Q: What does ML-r²SCAN give for BaOsOF4 (Pbcm, #57)?
A: The distance to the next conduction band of its spin is 0.00 eV.

Q: What does ML-r2SCAN+rVV10 give for LaY2P (R-3m, #166)?
A: The mean interband ε2 from 800 to 2500 nm is 29.8.

Task: estimate the ML-r2SCAN shifted to the HSE06 gap result for Ga2O2(SeO4) (I-42m, #121).
Answer: direct absorption at 589 nm 0.0 per μm

Q: What does ML-r²SCAN give for SrGd10CuPd2O19 (P2_12_12, #18)?
A: The distance to the next valence band of its spin is 0.019 eV.

Q: What does ML-r²SCAN give for Sr4Mg3In (P4/mmm, #123)?
A: The lowest plasmon is 9.1 eV.

Task: estimate the ML-r²SCAN result for CsZnCrF6 (Imma, #74).
Answer: volume 15.3 Å³ per atom

Q: What does ML-r²SCAN give for La3AcSc4O12 (Pm, #6) (at T = 300 K)?
A: The lattice thermal diffusivity is 1.54 mm²/s.

Q: What does ML-r2SCAN with spin–orbit coupling give for Cs5BiW4O16 (I4_1/a, #88)?
A: The conduction spin splitting coefficient α is 0.0000 eV Å.

Q: What does ML-r2SCAN+U and HSE06 give for LiLa4CoO8 (Cmmm)?
A: The ionic permittivity is 31.9.

Q: What does ML-HSE give for BeGa2As2Se (Pmn21)?
A: The density is 4.98 g/cm³.

Task: estimate the ML-r²SCAN result for Mg4ReN5 (I4, #79).
Answer: formation energy with spin-orbit coupling -0.80 eV/atom

Q: What does ML-r2SCAN with HSE06 band edges give for a Se-site vacancy (V_Se) in ordered AgBSe0.5Te1.5 (C2, #5) (defect formation energy minimized over growth conditions) (remark: further charges may be stable)?
A: The formation energy with Fermi level at valence band top (charge -1) is 2.89 eV.

Task: estimate the ML-HSE result for Hg6Ga2Se9 (P-4n2, #118).
Answer: density 7.07 g/cm³

Q: What does ML-r²SCAN give for Cu5GaSe (C2/m, #12)?
A: The interband ε2 (2 eV) is 15.0.

Task: estimate the ML-r2SCAN+U result for CuLaO(PO4) (Pnma).
Answer: electron density of states mass 8.0 m_e

Q: What does ML-r²SCAN give for Th2OsN2 (Pnma, #62)?
A: The highest plasma frequency is 3.09 eV.

Q: What does ML-HSE give for NaLi7SN2 (P-62m, #189)?
A: The estimated least direct gap with spin-orbit coupling is 2.75 eV.

Task: estimate the ML-r²SCAN result for K3LiIrO4 (C2/c, #15) (at T = 300 K).
Answer: tunnelling percent of conductivity 19.8

Q: What does ML-r²SCAN give for K8SmSn2B3O14 (Cmcm, #63) (at T = 300 K)?
A: The median free path (heat carriers) is 5.9 nm.

Q: What does ML-r2SCAN+U give for SiCr(PO4)2 (Pmn2_1, #31)?
A: The Debye temperature of the mean phonon frequency is 1041 K.

Q: What does ML-r²SCAN give for Sc5PtCu4 (P4/mmm, #123)?
A: The sunlight absorbed by an opaque piece is 39.8 %.

Task: estimate the ML-r²SCAN result for ScNiAl (P4/nmm, #129).
Answer: reflectance (650 nm) 53.4 %

Task: estimate the ML-r2SCAN+rVV10 result for Si2Ta7 (I4/mmm).
Answer: volume 16.8 Å³ per atom

Q: What does ML-r²SCAN give for Sr2UO5 (P2_1/c, #14)?
A: The longitudinal sound speed is 4.66 km/s.